Calculated results with some random noise added

wurtzite GaN, Ge_Ga-In_Ga pair
functional: approximate HSE06
complex binding energy, Ge_Ga(+1) + In_Ga(0) → Ge_Ga–In_Ga(+1): -0.21 eV